Surrogate-model predictions for possibly hypothetical materials (not calculations)

We ran an ML model of a dielectric-dependent hybrid + SOC on the PbTiO3/NaNb0.5Ta0.5O3 interface, coherently strained to (001)-oriented Sr0.5Ba0.5TiO3 (remark: this method failed a lab check) and found that its valence band lineup (PbTiO3 measured from NaTa0.5Nb0.5O3) is 1.18 eV.

When P-site Ge in LuMo(PO4)3 (R-3, rhombohedral) is calculated with an ML model of the study of a defect (r²SCAN+rVV10, against HSE06's band edges) (remark: further charges may be stable), the defect formation enthalpy at mid-gap E_F under the growth conditions most favourable to the defect is 2.08 eV.

When TiMo3Si8 (R3m) is calculated with ML-r²SCAN, the predicted bandgap energy is 0.00 eV.

We ran ML-r²SCAN on the (10-1) facet of Ba2PtIrO6 (C2/m, monoclinic) and found that its surface energy σ is 0.76 J/m^2.

We ran ML-r²SCAN on BiNiTaO6 (P4_2nm, tetragonal) and found that its bulk modulus B_0 is 176 GPa.

We ran ML-HSE on Tl2In2Ga2Te9 (P-4) and found that its predicted bandgap energy is 1.19 eV.

When the ErH2–Si (111) interface is calculated with ML-r²SCAN with HSE06 band edges (remark: this method failed a lab check; 4f levels left out), the electron Schottky barrier is 0.22 eV.

When TaTl3As2P6S18 (P6_3mc, hexagonal) is calculated with ML-r²SCAN+rVV10 (remark: without LO-TO splitting), the top zone-centre optical mode is 629 1/cm.

We ran ML-r²SCAN+rVV10 on Ba2CePaS6 (Imm2) (temperature: 300) and found that its isotopically pure average lattice thermal conductivity at 300 K (r2SCAN, BTE) is 1.19 W/(m K).

We ran ML-r²SCAN on YZrPt6 (P4/mmm, tetragonal) and found that its ω_p is 3.88 eV.

We ran ML-r²SCAN on crystalline Nb3VN4/HfO2 (remark: a learned potential made the glass; this method failed a lab check) and found that its EWF is 3.74 eV.

We ran ML-r²SCAN+rVV10 with HSE06 band edges on the 1L-WSSe (Se side down)/Co (10-10) interface (remark: this method failed a lab check) and found that its electron Schottky barrier is 0.85 eV.